Approximate values: calculated results with some random noise added.

The segregation energy from the bulk for the boron interstitial at site 3 (1 Ti, 2 Ge and 1 Si neighbours) in an amorphous Ti₀.₅₀(Si,Ge)0.50 contact layer on Si₀.₅Ge₀.₅ (sample 4), according to approximate HSE06 + SOC, is -0.85 eV.
If you need the migration barrier (in all three dimensions) for interstitial As diffusion in zinc-blende cadmium telluride (F4̄3m, q = +1), approximate r2SCAN meta-GGA gives 0.78 eV.
The approximate r2SCAN meta-GGA prediction for the binding energy (positive if they attract) (Al_Hf(-1) + v_O(0) → Al_Hf–v_O(-1)) of Al on Hf's site next to a vacancy of O in monoclinic HfO2 (P21/c) is about 0.48 eV.
Estimated free energy of segregation to grain boundaries for Sr dissolved in Al at 500 K (approximate r2SCAN meta-GGA): about -1.66 eV.
At the approximate r2SCAN+rVV10 with HSE06 band edges level, the hole barrier for cubic LaPt₂(111)/hexagonal BaNiO₃(101̄0) (remark: this method failed a lab check: a barrier's change between two metals on one substrate) is about 2.7 eV.
When a cubic PbSe(111)/hexagonal ZnS(101̄0) [4H polytype] heterostructure is treated with approximate r2SCAN+rVV10 with HSE06 band edges, the valence offset (film less substrate) is about 1.65 eV.
The value we adopt for the approximate HSE06 hybrid DFT migration barrier (in all three dimensions) of interstitial La diffusion in corundum alumina (R3̄c, q = +3) (remark: r2SCAN's barrier changed by -0.49 eV from the smaller supercell to the larger, so it may not be converged in the cell's size; In r2SCAN a form with the displaced host atom further from the guest, or the host further rearranged, lies up to 0.6 eV below the lowest compact form) is about 4.72 eV.
This section concerns the In_Cd–In_Cd pair in cubic cadmium telluride, whose binding energy (positive if they attract) (between neutral defects) in approximate HSE06 hybrid DFT is about 0.17 eV.
For the partition energy (inside In0.5Al0.5As less inside In0.5Ga0.5As) for Si_Al, Si_Ga or Si_In at the In₀.₅Al₀.₅As/In₀.₅Ga₀.₅As(001) interface (1.44×10¹⁴ atoms/cm²), the approximate HSE06 hybrid DFT value is about 0.17 eV.
In the approximate HSE06 hybrid DFT description of the B_Si–C_Si pair in β-silicon nitride, the transition level below conduction band (-1/-2) is about 1.6 eV.
Applied to the La_Hf–Mg_Hf pair in HfZrO₄ (HZO) (Pc, ordered alloy) (remark: the host may rearrange around Mg_Hf(0)), approximate HSE06 hybrid DFT gives the binding energy (positive if they attract) (between neutral defects) as 1.90 eV.
